A fitted model's guesses for known or invented materials.

Within ML-r²SCAN, from the Fermi surface, Zr5CoRu4 in P4/mmm, no. 123 is found to have a mean plasma frequency of 3.7 eV.

Within ML-r2SCAN meta-GGA, ZrVS2 in Pmma, no. 51 is found to have a plasma frequency of 2.3 eV.

Within ML-r²SCAN, from the Fermi surface, HoCr2Si2 in I4/mmm, no. 139 is found to have a mean plasma frequency of 3.1 eV.

Within ML-r2SCAN meta-GGA, La3Al6CuNi3Pd7 in P-3m1, no. 164 is found to have a plasma frequency of 4.2 eV.

Within ML-r2SCAN meta-GGA, Zr3TlS in Pm-3m is found to have a plasma frequency of 3.6 eV.

Sc3NbN4 in Cmmm, no. 65 was studied in ML-r2SCAN meta-GGA, where its plasma frequency equals 5.3 eV.

Within ML-r2SCAN meta-GGA, TiV in Pm, no. 6 is found to have a plasma frequency of 2.0 eV.

LiAgGa in P-6m2, no. 187 was studied in ML-r2SCAN meta-GGA, where its plasma frequency equals 7.2 eV.

Ca3TiPd6 in R-3, no. 148 was studied in ML-r2SCAN meta-GGA, where its plasma frequency equals 2.7 eV.

Within ML-r2SCAN meta-GGA, BaNi4Pt in F-43m, no. 216 is found to have a plasma frequency of 3.0 eV.

Within ML-r²SCAN+rVV10, Th5Pb3 in P63/mcm, no. 193 is found to have a plasma frequency of 2.5 eV.

FePt4Zn3 in Pmma, no. 51 was studied in ML-r2SCAN meta-GGA, where its plasma frequency equals 4.7 eV.

ThMo2Ga2 in I4mm, no. 107 was studied in ML-r2SCAN meta-GGA, where its plasma frequency equals 3.3 eV.

Within ML-r2SCAN meta-GGA, La2Sr4Ca3 in C2/m is found to have a plasma frequency of 1.5 eV.

Within ML-r2SCAN meta-GGA, Sr5Si7 in P-62m is found to have a plasma frequency of 2.3 eV.

MgPt2Al9 in I41/amd was studied in ML-r2SCAN meta-GGA, where its plasma frequency equals 3.4 eV.